Estimates for ideal, clean interfaces

| formula | functional | remark | work of separation [J/m²] |
|---|---|---|---|
| film of tantalum(110) on Fe2P-structured palladium silicide (11−21) | ML-r2SCAN+rVV10 | this method has passed no lab check, and failed one on pairs that react | 4.04 |
| V3B4(001) [Immm]/lanthanum oxychloride (001) [P4/nmm] junction | ML-r2SCAN+rVV10 | this method failed a lab check: work of separation | 1.03 |
| P-6m2 MoP(10-10) on P4/mmm TiAl(001) | ML-r2SCAN+rVV10 | - | 4.98 |
| molybdenum ditelluride (0001) [P6_3/mmc]/tin selenide (111) [Cmcm] junction | ML-r2SCAN+rVV10 | - | 0.33 |